Surrogate-model predictions

Compound & Theory & Remark & Work of separation [J/m²] \\
\hline
Im-3m Li(100) on Fddd RuAl2(001) & estimated r2SCAN+rVV10 & this method failed a lab check: work of separation & 1.72 \\
LaNi2 (111)/Cd (0001) & estimated r2SCAN+rVV10 & - & 1.67 \\
Fd-3m LuIr2(100) on Pm-3m Pd3Sn(110) & estimated r2SCAN+rVV10 & - & 3.71 \\
Ti5Si3 (10-10)/Ta6S (10-1) & estimated r2SCAN+rVV10 & - & 4.27 \\
P63/mmc Pm(0001) on F-43m ScPdSb(100) & estimated r2SCAN+rVV10 & this method failed a lab check: work of separation & 2.14 \\
MoN (11-20)/Os (10-11) & estimated r2SCAN+rVV10 & - & 5.47 \\
Pm-3m LaPd3(111) on I4/mcm Hf2Ge(112) & estimated r2SCAN+rVV10 & - & 3.27 \\
BaNbO3 (110)/SrSnO3 (001) & estimated r2SCAN+rVV10 & this method failed a lab check: work of separation & 3.29 \\
Nb2Se (001)/CuInSe2 (110) & estimated r2SCAN+rVV10 & this method failed a lab check: work of separation & 0.72 \\
ThSe (100)/PtGeSe (010) & estimated r2SCAN+rVV10 & this method failed a lab check: work of separation & 1.93 \\
BaZnF4 (010)/AlInAs2 (100) [zincblende (110)] & estimated r2SCAN+rVV10 & - & 0.94 \\
SrMg2As2 (0001)/SiGe (110) & estimated r2SCAN+rVV10 & - & 0.97 \\